Estimates for ideal, clean interfaces

[estimated r²SCAN+rVV10] TiN(110) (rock salt type) covered by CuZn(110) (remark: this method has passed no lab check, and failed one on pairs that react): ideal work of separation (W_sep) = 2.8 J m⁻²
[estimated r²SCAN+rVV10] cubic Ge(111) with a β-ThCl4(101) overlayer: separation work = 0.4 J m⁻²
[estimated r²SCAN+rVV10] TiSi2(111) [Fddd] with a L21 Co2FeAl(110) overlayer: separation work = 3.3 J m⁻²
[estimated r²SCAN+rVV10] fcc Cu(110) with a CsCl-type TbZn(110) overlayer: separation work = 2.9 J m⁻²
[estimated r²SCAN+rVV10] Y2Si2O7(110) (thortveitite type) covered by Pd(001) (remark: this method failed a lab check: a work of adhesion's change between two substrates): ideal work of separation (W_sep) = 1.2 J m⁻²
[estimated r²SCAN+rVV10] cubic SrPd2(111) with a hexagonal Re(0001) overlayer: separation work = 2.6 J m⁻²
[estimated r²SCAN+rVV10] ferroelectric orthorhombic ZrO2(110) with a cubic InSb(110) overlayer: separation work = 0.6 J m⁻²
[estimated r²SCAN+rVV10] cubic In2O3(110) with a C15 YNi2(110) overlayer (remark: this method failed a lab check: work of separation): separation work = 3.2 J m⁻²
[estimated r²SCAN+rVV10] trigonal SrMg2Bi2(10-11) with a tetragonal Zr5Te4(110) overlayer (remark: this method failed a lab check: work of separation): separation work = 0.6 J m⁻²
[estimated r²SCAN+rVV10] tetragonal Ti5Te4(110) with a tetragonal TaO2(110) overlayer: separation work = 1.3 J m⁻²
[estimated r²SCAN+rVV10] P63/mcm Ti5Si3(0001) on P6/mmm LaGa2(0001): separation work = 3.4 J m⁻²
[estimated r²SCAN+rVV10] tetragonal BaSrTi2O6(100) [perovskite (110)] with an antifluorite K2Te(110) overlayer: separation work = 0.5 J m⁻²